- Al₀.₆₅Mg₀.₃₅O₀.₇₆N₀.₃₈ glass: ML-r²SCAN (remark: a learned potential made the glass) form. energy -2.33 eV atom⁻¹
- Te₄₆As₃₉Se₁₅ glass: ML-r²SCAN+D3 (remark: a learned potential made the glass) form. energy 0.09 eV atom⁻¹
- amorphous Si59Ti41 oxide: ML-r²SCAN (remark: a learned potential made the glass) form. energy -2.94 eV atom⁻¹
- amorphous Si22Ga10Sb11Se57: ML-r²SCAN+D3 (remark: a learned potential made the glass) form. energy -0.34 eV atom⁻¹
- SiO₂–La₂O₃–MgO glass (84.3 mol% SiO₂, 12.4 mol% La₂O₃, 3.4 mol% MgO): ML-r²SCAN (remark: a learned potential made the glass) form. energy -3.09 eV atom⁻¹
- amorphous Ta59Ga41 oxide: ML-r²SCAN (remark: a learned potential made the glass) form. energy -2.70 eV atom⁻¹
- amorphous Si71Y17Mg12 oxide: ML-r²SCAN (remark: a learned potential made the glass) form. energy -3.06 eV atom⁻¹
- S₅₃Se₂₀As₁₃Sb₉Al₅ glass: ML-r²SCAN+D3 (remark: a learned potential made the glass) form. energy -0.12 eV atom⁻¹
- S₅₂Ga₂₄Ge₁₈Te₆ glass: ML-r²SCAN+D3 (remark: a learned potential made the glass) form. energy -0.48 eV atom⁻¹
- Al₀.₅₉Si₀.₄₁O₁.₁N₀.₄₁ glass: ML-r²SCAN (remark: a learned potential made the glass) form. energy -2.46 eV atom⁻¹
- SiO₂-La₂O₃ glass (molar ratio 92.5:7.5): ML-r²SCAN (remark: a learned potential made the glass) form. energy -3.03 eV atom⁻¹
- amorphous Si54Sc46 oxynitride with 19% N: ML-r²SCAN (remark: a learned potential made the glass) form. energy -2.86 eV atom⁻¹
- Te₈₂Si₁₈ glass: ML-r²SCAN+D3 (remark: a learned potential made the glass) form. energy 0.07 eV atom⁻¹
- Te₅₉Se₂₄Sb₁₁Ge₆ glass: ML-r²SCAN+D3 (remark: a learned potential made the glass) form. energy 0.02 eV atom⁻¹
- amorphous Sb34S19Te47: ML-r²SCAN+D3 (remark: a learned potential made the glass) form. energy -0.06 eV atom⁻¹
- S₇₅Ge₁₆Ga₉ glass: ML-r²SCAN+D3 (remark: a learned potential made the glass) form. energy -0.22 eV atom⁻¹
- Si₀.₉₄Ti₀.₀₆O₁.₅₈N₀.₂₈ glass: ML-r²SCAN (remark: a learned potential made the glass) form. energy -2.59 eV atom⁻¹
- amorphous Si55Al27Y18 oxynitride with 36% N: ML-r²SCAN (remark: a learned potential made the glass) form. energy -2.40 eV atom⁻¹
- Te₅₁Se₃₉Si₁₀ glass: ML-r²SCAN+D3 (remark: a learned potential made the glass) form. energy -0.02 eV atom⁻¹
- Al₂O₃–Sc₂O₃–SiO₂ glass (47.1 mol% Al₂O₃, 18.2 mol% Sc₂O₃, 34.7 mol% SiO₂): ML-r²SCAN (remark: a learned potential made the glass) form. energy -3.20 eV atom⁻¹
- S₇₃As₁₆Ge₁₁ glass: ML-r²SCAN+D3 (remark: a learned potential made the glass) form. energy -0.09 eV atom⁻¹
- SiO₂–Y₂O₃–TiO₂ glass (75 mol% SiO₂, 19 mol% Y₂O₃, 6 mol% TiO₂): ML-r²SCAN (remark: a learned potential made the glass) form. energy -3.21 eV atom⁻¹
- Si₀.₇₆Ta₀.₂₄O₁.₁₇N₀.₆₃ glass: ML-r²SCAN (remark: a learned potential made the glass) form. energy -2.15 eV atom⁻¹
- amorphous Ge30As2S35Te33: ML-r²SCAN+D3 (remark: a learned potential made the glass) form. energy -0.10 eV atom⁻¹
- amorphous Al52Si29La19 oxynitride with 37% N: ML-r²SCAN (remark: a learned potential made the glass) form. energy -2.46 eV atom⁻¹
- SiO₂–MgO glass (63 mol% SiO₂, 37 mol% MgO): ML-r²SCAN (remark: a learned potential made the glass) form. energy -2.92 eV atom⁻¹
- Si₀.₆₈La₀.₂₄Al₀.₀₈O₁.₃₂N₀.₃₅ glass: ML-r²SCAN (remark: a learned potential made the glass) form. energy -2.70 eV atom⁻¹
- SiO₂–La₂O₃–SrO glass (73.1 mol% SiO₂, 19.8 mol% La₂O₃, 7.2 mol% SrO): ML-r²SCAN (remark: a learned potential made the glass) form. energy -3.24 eV atom⁻¹
- SiO₂–Al₂O₃–SrO glass (75.1 mol% SiO₂, 10.5 mol% Al₂O₃, 14.4 mol% SrO): ML-r²SCAN (remark: a learned potential made the glass) form. energy -3.03 eV atom⁻¹
- amorphous Se53Y28La19 oxide: ML-r²SCAN (remark: a learned potential made the glass) form. energy -2.46 eV atom⁻¹
- Te₇₆Ge₂₁Si₃ glass: ML-r²SCAN+D3 (remark: a learned potential made the glass) form. energy 0.07 eV atom⁻¹
- Te₄₀As₃₅Si₁₃Se₁₂ glass: ML-r²SCAN+D3 (remark: a learned potential made the glass) form. energy 0.03 eV atom⁻¹